| crystal | functional | remark | conduction-band edge of the insulator above that of the semiconductor [eV] |
|---|---|---|---|
| Al0.9Si0.1O1.33N0.15 in contact with Ge | ML-r2SCAN with hybrid band edges | a learned potential made the glass; this method failed a lab check | 2.77 |
| Al0.6Si0.4O1.03N0.44 in contact with GaN | ML-r2SCAN with hybrid band edges | a learned potential made the glass; this method failed a lab check | 2.76 |
| Ti0.8Sc0.2O1.63N0.18 in contact with 4H-SiC | ML-r2SCAN with hybrid band edges | a learned potential made the glass; this method failed a lab check | -0.57 |
| amorphous B0.7Sc0.3O1.09N0.27 on Ge | ML-r2SCAN with hybrid band edges | a learned potential made the glass; this method failed a lab check | 3.51 |
| Tc0.8Ca0.2O1.8 in contact with GaN | ML-r2SCAN with hybrid band edges | a learned potential made the glass; this method failed a lab check | 0.59 |
| Al0.8Hf0.2O1.37N0.15 in contact with GaN | ML-r2SCAN with hybrid band edges | a learned potential made the glass; this method failed a lab check | 2.25 |
| Y0.5Nd0.5O0.91N0.39 in contact with 4H-SiC | ML-r2SCAN with hybrid band edges | a learned potential made the glass; this method failed a lab check; 4f levels left out | -0.41 |
| Al0.7B0.3Te0.6N0.6 in contact with GaN | ML-r2SCAN with hybrid band edges | a learned potential made the glass; this method failed a lab check | 1.62 |
| amorphous Hf0.6Sn0.4S2 on 4H-SiC | ML-r2SCAN with hybrid band edges | a learned potential made the glass; this method failed a lab check | 0.21 |
| Ta0.9Pr0.1O2.4 in contact with GaN | ML-r2SCAN with hybrid band edges | a learned potential made the glass; this method failed a lab check; 4f levels left out | 1.36 |
| amorphous Ti0.5Er0.5N1.17 on 4H-SiC | ML-r2SCAN with hybrid band edges | a learned potential made the glass; this method failed a lab check; 4f levels left out | -0.73 |
| Sc0.6Ge0.4O1.7 in contact with InGaP2 | ML-r2SCAN with hybrid band edges | a learned potential made the glass; this method failed a lab check | 1.65 |
| GaNdO3 in contact with 1L-WS2 | ML-r2SCAN with hybrid band edges | a learned potential made the glass; this method failed a lab check; 4f levels left out | 2.11 |
| amorphous Ti0.6Nb0.4O2.2 on 4H-SiC | ML-r2SCAN with hybrid band edges | a learned potential made the glass; this method failed a lab check | -0.29 |
| P0.9Hf0.1O1.55 in contact with GaN | ML-r2SCAN with hybrid band edges | a learned potential made the glass; this method failed a lab check | 4.59 |
| Dy2O3 in contact with InGaSb2 | ML-r2SCAN with hybrid band edges | a learned potential made the glass; this method failed a lab check; 4f levels left out | 2.55 |